The (01-18) surface of Cr2GeVS6 (R3) was studied in ML-DFT-r2SCAN, where its ionization energy equals 5.50 eV. ML MoSi$_2$N$_4$ supported on RuAl(110) was studied in ML-r2SCAN+rVV10 with HSE06 band edges (remark: this method failed a lab check), where its n-type SBH equals 0.62 eV. Within ML-r2SCAN+rVV10, K$_3$TlW$_2$O$_8$ (P$\bar{3}$m1, trigonal) is found to have a ΔH$_f$ of -2.23 eV atom⁻¹. Within ML-DFT-HSE06, Sb2H4AuC6O6F34 (R3m) is found to have a predicted band gap of 2.79 eV. Within ML-DFT-r2SCAN, Ag2MgSnSe4 (I-4) is found to have a high-frequency dielectric constant ε$_∞$ (r2SCAN) of 7.42. The (100) surface plane of BiOAt (P4/nmm, tetragonal) (from the bulk band edges) was studied in ML-DFT-r2SCAN, where its ionization energy equals 5.49 eV. Within ML-DFT-r2SCAN, Zn$_2$Al$_2$MnO$_7$ (P2$_1$, monoclinic) (T/K = 300) is found to have a lattice thermal conductivity κ$_l$ in the absence of isotopic disorder of 10.5 W m-1 K-1. Within ML-r2SCAN with HSE06 band edges, interstitial O in KCaAsO4·8H2O (Amm2) (remark: further charges may be stable) is found to have a trap level E$_t$ − E$_v$ (+/0) of 1.68 eV. Within ML-DFT-r2SCAN, Cs$_3$TiTl$_4$Ag$_3$O$_{10}$ (P$\bar{3}$m1, trigonal) is found to have a predicted band gap of 0.54 eV. Within ML-DFT-r2SCAN, Mg8CuP6 (P31m) is found to have a predicted band gap of 0.00 eV. Ba$_6$P$_3$N (R$\bar{3}$, rhombohedral) (T/K = 300) was studied in ML-r2SCAN+rVV10, where its lattice thermal conductivity κ$_l$ in the absence of isotopic disorder equals 1.18 W m-1 K-1. Within ML-r2SCAN+rVV10 with HSE06 band edges, ML MoSi$_2$N$_4$ supported on NbC(100) (remark: this method failed a lab check) is found to have an n-type SBH of 0.05 eV. Within ML-DFT-r2SCAN, Sn in Rh at 550 K is found to have a GB segregation free energy of -0.55 eV. DyTi$_3$N$_2$ (P6$_3$/mmc, hexagonal) was studied in ML-DFT-r2SCAN, where its r2SCAN plasma frequency equals 2.88 eV. The ($\bar{1}$11) surface plane of Hf$_7$SnO$_{16}$ (P1, triclinic) was studied in ML-DFT-r2SCAN, where its ionization energy equals 6.81 eV. Al$_3$ZnCuSn$_6$Rh$_3$ (Cmmm, orthorhombic) was studied in ML-DFT-r2SCAN, where its ω$_p$ equals 4.14 eV. Li4Si2H (C2/m) was studied in ML-DFT-r2SCAN, where its B$_0$ equals 42.9 GPa. Within ML-DFT-r2SCAN, Cs7RbRe8O32 (I41/a) (at 300 K) is found to have a lattice thermal conductivity κ$_l$ in the absence of isotopic disorder of 0.39 W m-1 K-1. Within ML-DFT-r2SCAN, Ca$_3$Hf$_{10}$Ti$_{17}$N$_{32}$ (Pm, monoclinic) is found to have a B$_0$ of 244 GPa. crystalline Ti3Mo on amorphous ZrO2 with 4.5 O/nm² between them was studied in ML-DFT-r2SCAN (remark: a learned potential made the glass), where its W$_{sep}$ (unrelaxed) equals 3.94 J m-2. amorphous Ta0.7Ga0.3O2.2 on monolayer WSe2 was studied in ML-r2SCAN with hybrid band edges (remark: a learned potential made the glass; this method failed a lab check), where its conduction band offset (CBO, Ta$_{0.7}$Ga$_{0.3}$O$_{2.2}$ relative to WSe$_2$) equals 0.48 eV. Nb$_2$AlC(0001)/ZnSiO$_3$(110), lattice match 2 was studied in ML-r2SCAN+rVV10 (remark: this method failed a lab check), where its interface separation energy equals 2.55 J m-2. Within ML-HSE06 + SOC, In0.25Ga0.75As/Al0.875Ga0.125As on GaAs0.8125P0.1875(001) (remark: this method failed a lab check) is found to have an E$_c$(Al$_{0.875}$Ga$_{0.125}$As) - E$_c$(In$_{0.25}$Ga$_{0.75}$As) of 0.32 eV. Hf$_5$TiN$_5$ (C2/m, monoclinic) was studied in ML-DFT-r2SCAN, where its B$_0$ equals 246 GPa. Within ML-r2SCAN+rVV10, Ca2Y3Te6 (C2/m) is found to have a modulus of elasticity in shear of 27.7 GPa. Within ML-DFT-r2SCAN, TlYNbO2 (R3m) is found to have a modulus of elasticity in shear of 48.6 GPa. amorphous Ge21As6Se73 was studied in ML-DFT-HSE06 (remark: a learned potential made the glass), where its predicted electronic band gap ignoring tail states equals 2.38 eV. Within ML-DFT-r2SCAN, Ca$_2$Mg$_5$Ag$_4$ (Fmmm, orthorhombic) is found to have a ρ(300 K) of 14.1 μΩ-cm. Within an ML model of a dielectric-dependent hybrid + SOC, the interface of β-AlGaO$_3$ with β-Al$_{1.5}$In$_{0.25}$Ga$_{0.25}$O$_3$ on β-Al$_{1.25}$In$_{0.5}$Ga$_{0.25}$O$_3$($\bar{2}$01) (remark: this method failed a lab check) is found to have an E$_v$(β-AlGaO$_3$) - E$_v$(β-Al$_{1.5}$In$_{0.25}$Ga$_{0.25}$O$_3$) of 0.04 eV. Within ML-r2SCAN with HSE06 band edges, the V$_2$C–InAlAs$_2$(001) interface (remark: this method failed a lab check) is found to have an n-type SBH of 0.53 eV. ML SnSe supported on Ta$_2$Se was studied in ML-r2SCAN+rVV10, where its W$_{ad}$ (unrelaxed) equals 0.38 J m-2. TmYTeO6 (P312) was studied in ML-DFT-HSE06 (remark: 4f levels left out), where its predicted band gap equals 5.07 eV.